formula	space group	functional	predicted band gap [eV]
tetragonal Os2Be2SiPH	No. 123	ML-r²SCAN	0.00